Predictions of a model fitted to DFT for real and hypothetical materials (not first-principles results):

Calculations on bilayer Nb2CuS4 with ML-r2SCAN+rVV10 (remark: this method failed a lab check) yield a separation energy per unit area of 0.404 J/m^2. With ML-r2SCAN meta-GGA, we obtain for the (11-22) surface of ScS6Ge6 (P6/mmm) a work function Φ of 4.75 eV. With ML-r2SCAN meta-GGA, we obtain for the (111) PtGa3 surface (Pm-3m) a work function Φ of 4.35 eV. With ML-HSE06 with spin–orbit coupling, we obtain for the junction between InGaAs (In fraction 0.875) and AlSb, strained to InP (001) (remark: this method failed a lab check) a valence band offset ΔEv (positive if lower in the second layer) of -0.35 eV.